# Estimates from a network trained on simulations for known or invented materials (not calculations)

ML-r²SCAN run on La4NiSn8 (space group Pmm2) finished: resistivity × MFP, worst axis = 102 ×10⁻¹⁶ Ω m²
ML-r²SCAN run on tetragonal La₅Mg₄Zn₄ (space group I4/m, #87) finished: resistivity × MFP, worst axis = 35 ×10⁻¹⁶ Ω m²
ML-r²SCAN run on monoclinic Hf₂V₃C₄ (space group C2/m, #12) finished: resistivity × MFP, worst axis = 24 ×10⁻¹⁶ Ω m²
ML-r²SCAN run on triclinic HfAuGe₂ (space group P1, #1) finished: resistivity × MFP, worst axis = 27 ×10⁻¹⁶ Ω m²
ML-r2SCAN+rVV10 run on rhombohedral Y₈Ge₃Te₃S (space group R-3m, #166) finished: resistivity × MFP, worst axis = 52 ×10⁻¹⁶ Ω m²
ML-r²SCAN run on monoclinic Pd₄AlIn₅ (space group C2/m, #12) finished: resistivity × MFP, worst axis = 20 ×10⁻¹⁶ Ω m²
ML-r²SCAN run on tetragonal Ca₃LaMg₄ (space group P4/mmm, #123) finished: resistivity × MFP, worst axis = 24 ×10⁻¹⁶ Ω m²
ML-r²SCAN run on tetragonal NbRhAl₂ (space group P4/mmm, #123) finished: resistivity × MFP, worst axis = 17 ×10⁻¹⁶ Ω m²